cubic PdGeP (#216), (111) face / ML-RPBE / CO adsorption energy using the revised PBE functional of Hammer, Hansen and Nørskov -0.17 eV
RbTaVO5F (Cc), (021) surface / an ML model of the study of adsorption in HSE06 (starting from r2SCAN+rVV10's structures) / HSE06 adsorption energy of CO -0.37 eV
Hf3Zr3TaN8 (R-3m), (01-12) surface / ML-r²SCAN / r²SCAN adsorption energy of F -2.58 eV
trigonal BiTl2 (#164), (10-10) face / an ML model of the study of adsorption in HSE06+D4 (starting from r2SCAN's structures) / energy of adsorption of OH from the D4-corrected HSE06 hybrid functional 0.32 eV